| crystal | functional | remark | predicted Tauc gap [eV] |
|---|---|---|---|
| melt-quenched amorphous ZnO0.44N0.37 | ML-r²SCAN with HSE06's shift | a learned potential made the glass; this method failed a lab check | 1.82 |
| amorphous Ge17As7Te42Se34 | ML-r²SCAN with HSE06's shift | a learned potential made the glass; this method failed a lab check | 0.95 |
| melt-quenched amorphous Ta2O5-La2O3-SiO2-ZrO2 (molar ratio 45.2:28.7:20.9:5.2) | ML-r²SCAN with HSE06's shift | a learned potential made the glass; this method failed a lab check | 5.02 |
| amorphous Zn62Al38 oxynitride with 81% N | ML-r²SCAN with HSE06's shift | a learned potential made the glass; this method failed a lab check | 2.45 |
| melt-quenched amorphous B0.4Si0.36Al0.24O0.98N0.46 | ML-r²SCAN with HSE06's shift | a learned potential made the glass; this method failed a lab check | 5.45 |
| melt-quenched amorphous In2O3-La2O3-WO3 (molar ratio 54.1:29.4:16.5) | ML-r²SCAN with HSE06's shift | a learned potential made the glass; this method failed a lab check | 3.43 |
| amorphous Ta53La25Al22 oxide | ML-r²SCAN with HSE06's shift | a learned potential made the glass; this method failed a lab check | 4.97 |
| melt-quenched amorphous TiO2-HfO2-TeO2 (molar ratio 64:24:12) | ML-r²SCAN with HSE06's shift | a learned potential made the glass; this method failed a lab check | 3.93 |
| melt-quenched amorphous TeO2-PbO (molar ratio 67:33) | ML-r²SCAN with HSE06's shift | a learned potential made the glass; this method failed a lab check | 3.54 |
| melt-quenched amorphous Hf0.74Si0.26O1.56N0.3 | ML-r²SCAN with HSE06's shift | a learned potential made the glass; this method failed a lab check | 4.41 |
| a-W79Ge13Sb8 | ML-r²SCAN with HSE06's shift | a learned potential made the glass; this method failed a lab check | 2.68 |
| melt-quenched amorphous TiO2-TeO2 (molar ratio 58:42) | ML-r²SCAN with HSE06's shift | a learned potential made the glass; this method failed a lab check | 3.63 |
| amorphous Sn59Al41 oxide | ML-r²SCAN with HSE06's shift | a learned potential made the glass; this method failed a lab check | 2.90 |
| melt-quenched amorphous Al2O3-TeO2 (molar ratio 52.7:47.3) | ML-r²SCAN with HSE06's shift | a learned potential made the glass; this method failed a lab check | 4.10 |
| melt-quenched amorphous HfO2-ZrO2-Nb2O5-GeO2 (molar ratio 79.2:12.5:4.2:4.2) | ML-r²SCAN with HSE06's shift | a learned potential made the glass; this method failed a lab check | 4.61 |
| melt-quenched amorphous Si40S40Te14Ga6 | ML-r²SCAN with HSE06's shift | a learned potential made the glass; this method failed a lab check | 1.87 |
| amorphous Ga20Sn16Se64 | ML-r²SCAN with HSE06's shift | a learned potential made the glass; this method failed a lab check | 1.13 |
| melt-quenched amorphous Al2O3-ZnO-BaO-SiO2 (molar ratio 32.5:30.5:25.2:11.9) | ML-r²SCAN with HSE06's shift | a learned potential made the glass; this method failed a lab check | 4.42 |
| melt-quenched amorphous Ta2O5-HfO2-MgO (molar ratio 32.5:50.3:17.2) | ML-r²SCAN with HSE06's shift | a learned potential made the glass; this method failed a lab check | 4.87 |
| amorphous La51Ti32Nb17 oxide | ML-r²SCAN with HSE06's shift | a learned potential made the glass; this method failed a lab check | 4.57 |
| melt-quenched amorphous Se49Ag44Sb7 | ML-r²SCAN with HSE06's shift | a learned potential made the glass; this method failed a lab check | 0.94 |
| melt-quenched amorphous BaO-TiO2-Y2O3-HfO2 (molar ratio 50:23.9:8.7:17.4) | ML-r²SCAN with HSE06's shift | a learned potential made the glass; this method failed a lab check | 4.74 |
| melt-quenched amorphous Si0.93Al0.07O0.62N0.9 | ML-r²SCAN with HSE06's shift | a learned potential made the glass; this method failed a lab check | 5.03 |
| melt-quenched amorphous Te49Se29Sb22 | ML-r²SCAN with HSE06's shift | a learned potential made the glass; this method failed a lab check | 0.68 |